# Values estimated by a neural network for real and hypothetical materials (not simulated directly)

[ML-HSE06] CsPaCl6 [F-43m]: estimated band gap = 4.22 eV
[ML-HSE06] Na2PtI6 [R-3]: estimated band gap = 1.85 eV
[ML-HSE06] KPrP4O12 [R3m] (remark: 4f levels left out): estimated band gap = 7.31 eV
[ML-G0W0 with spin-orbit coupling] Sr6Al3Cu2Sb4O22 [R3m]: estimated band gap = 1.81 eV
[ML-HSE06+D3] C20H2O10N20Se18 [P-1]: estimated band gap = 0.66 eV
[ML-HSE06] Ba3Mg2O5 [Cmmm]: estimated band gap = 3.37 eV
[ML-HSE06] Ag7NbS6 [P-1]: estimated band gap = 1.60 eV
[ML-HSE06] Cs10Cd3Hg2Te10 [Cm]: estimated band gap = 1.98 eV
[ML-HSE06 with spin-orbit coupling] MgHgSnS4 [Imma]: estimated band gap = 1.33 eV
[ML-HSEsol] Cu2Ga2Te3S [C2]: estimated band gap = 1.45 eV
[ML-HSE06] CaCd7S8 [P-6m2]: estimated band gap = 2.36 eV
[ML-HSE06] Ti7Ni4SiB12 [Pmmm]: estimated band gap = 0.00 eV
[ML-HSE06] Rb5AuV2 [R-3m]: estimated band gap = 0.00 eV
[ML-HSE06] C14H40N6O16 [P-1]: estimated band gap = 5.28 eV
[ML-HSE06] GaSi4Ni15P7 [P-3]: estimated band gap = 0.00 eV
[ML-GW (G0W0 from r2SCAN)] Ba2Al6O11 [Pnnm]: estimated band gap = 7.22 eV
[ML-HSE06] ZnNiTeO6 [P-31c]: estimated band gap = 2.90 eV
[ML-HSE06] Cu2NiGeO5 [C2/m]: estimated band gap = 3.20 eV
[ML-HSE06] Y16Si3TePS4 [R-3]: estimated band gap = 0.00 eV
[ML-HSE06] CuMn2Cr2VS8 [Imm2]: estimated band gap = 0.00 eV
[ML-HSE06] Mn8PdPb7O25 [R-3]: estimated band gap = 1.17 eV
[ML-HSE06] Ca2SnSe3 [Cmm2]: estimated band gap = 1.07 eV
[an ML model of an optimally tuned hybrid with spin-orbit coupling] RbNaY2O4 [P63/mmc]: estimated band gap = 6.55 eV
[ML-HSE06] Fr2CeAgCl6 [P2]: estimated band gap = 4.42 eV
[ML-HSEsol] Be11HgTe2Se10 [Pnnm]: estimated band gap = 2.59 eV
[ML-HSE06] CsHoO2 [R-3m] (remark: 4f levels left out): estimated band gap = 4.22 eV
[ML-DD-r2SCANH with spin-orbit coupling] NaTlCu4P2Se8 [I-42m]: estimated band gap = 1.46 eV
[ML-HSE06] Ba2SiSe5 [C2/m]: estimated band gap = 2.17 eV
[ML-HSE06] SrCa2(AsO4)2 [R-3]: estimated band gap = 6.04 eV
[ML-G0W0 with spin-orbit coupling] Cd3In2Se6 [R3]: estimated band gap = 1.81 eV
[ML-HSE06] Ca2NdSbO6 [P21/c] (remark: 4f levels left out): estimated band gap = 5.54 eV
[ML-HSE06] Ho3AsSeS [Imm2] (remark: 4f levels left out): estimated band gap = 0.00 eV